formula & theory & remark & predicted Tauc gap [eV] \\
\hline
amorphous Si48Fe40Ge12 oxide & ML-r²SCAN with HSE06's shift & a learned potential made the glass; this method failed a lab check & 4.60 \\
melt-quenched amorphous As$_{34}$Hf$_5$Sb$_{12}$Se$_{49}$ & ML-r²SCAN with HSE06's shift & a learned potential made the glass; this method failed a lab check & 1.35 \\
melt-quenched amorphous Hf$_{0.67}$Zr$_{0.22}$Y$_{0.11}$O$_{1.945}$ & ML-r²SCAN with HSE06's shift & a learned potential made the glass; this method failed a lab check & 5.32 \\
amorphous La79Al11Mo10 oxide & ML-r²SCAN with HSE06's shift & a learned potential made the glass; this method failed a lab check & 4.12 \\
melt-quenched amorphous Zr$_{0.73}$Ti$_{0.12}$Ba$_{0.1}$Hf$_{0.05}$O$_{1.9}$ & ML-r²SCAN with HSE06's shift & a learned potential made the glass; this method failed a lab check & 4.63 \\
melt-quenched amorphous P$_{0.48}$Hf$_{0.34}$Mg$_{0.18}$O$_{2.06}$ & ML-r²SCAN with HSE06's shift & a learned potential made the glass; this method failed a lab check & 6.38 \\
amorphous Te53Hf47 oxide & ML-r²SCAN with HSE06's shift & a learned potential made the glass; this method failed a lab check & 3.85 \\
melt-quenched amorphous Zn$_{0.46}$Y$_{0.29}$Ti$_{0.25}$O$_{1.395}$ & ML-r²SCAN with HSE06's shift & a learned potential made the glass; this method failed a lab check & 4.22 \\
melt-quenched amorphous Ta$_{0.65}$Si$_{0.35}$O$_{2.325}$ & ML-r²SCAN with HSE06's shift & a learned potential made the glass; this method failed a lab check & 4.93 \\
melt-quenched amorphous AlHfSiO$_x$N$_y$ (Al:Hf:Si = 47:33:20, O:N = 82:18) & ML-r²SCAN with HSE06's shift & a learned potential made the glass; this method failed a lab check & 4.69 \\
melt-quenched amorphous Si$_{0.54}$P$_{0.38}$Ba$_{0.08}$O$_{2.11}$ & ML-r²SCAN with HSE06's shift & a learned potential made the glass; this method failed a lab check & 7.30 \\
amorphous P18Pb82 & ML-r²SCAN with HSE06's shift & a learned potential made the glass; this method failed a lab check & 1.05 \\
melt-quenched amorphous As$_{25}$Sb$_{21}$Se$_{54}$ & ML-r²SCAN with HSE06's shift & a learned potential made the glass; this method failed a lab check & 1.35 \\
melt-quenched amorphous La$_{0.62}$Sr$_{0.34}$Ge$_{0.04}$O$_{1.35}$ & ML-r²SCAN with HSE06's shift & a learned potential made the glass; this method failed a lab check & 4.51 \\
melt-quenched amorphous SiLaAlO$_x$N$_y$ (Si:La:Al = 72:22:6, O:N = 69:31) & ML-r²SCAN with HSE06's shift & a learned potential made the glass; this method failed a lab check & 5.06 \\
melt-quenched amorphous In$_{41}$Si$_{59}$ & ML-r²SCAN with HSE06's shift & a learned potential made the glass; this method failed a lab check & 0.80 \\
amorphous Sb28Ca14Te58 & ML-r²SCAN with HSE06's shift & a learned potential made the glass; this method failed a lab check & 1.00 \\
amorphous La56Ti27Al17 oxide & ML-r²SCAN with HSE06's shift & a learned potential made the glass; this method failed a lab check & 4.74 \\
melt-quenched amorphous Zr$_{0.61}$La$_{0.39}$O$_{1.805}$ & ML-r²SCAN with HSE06's shift & a learned potential made the glass; this method failed a lab check & 5.20 \\
a-As$_{11}$Ga$_{73}$Ge$_{16}$ & ML-r²SCAN with HSE06's shift & a learned potential made the glass; this method failed a lab check & 0.80 \\
melt-quenched amorphous Ga$_{0.66}$Nb$_{0.16}$Si$_{0.12}$W$_{0.06}$O$_{1.81}$ & ML-r²SCAN with HSE06's shift & a learned potential made the glass; this method failed a lab check & 4.37 \\
amorphous Ti74Zn15Al7Cu4 oxide & ML-r²SCAN with HSE06's shift & a learned potential made the glass; this method failed a lab check & 3.99 \\
melt-quenched amorphous W$_{0.57}$Ta$_{0.43}$O$_{2.785}$ & ML-r²SCAN with HSE06's shift & a learned potential made the glass; this method failed a lab check & 4.06 \\
amorphous Si–Nb–O (17.1 at.% Si, 14 at.% Nb and 69 at.% O) & ML-r²SCAN with HSE06's shift & a learned potential made the glass; this method failed a lab check & 4.62 \\